Predictions of a model fitted to DFT for real and hypothetical materials.

| formula | symmetry | functional | Abbe value |
|---|---|---|---|
| Sn5H13ClW2O2S | P-1 | ML-r²SCAN+rVV10 shifted to the HSE06 gap | 8.5 |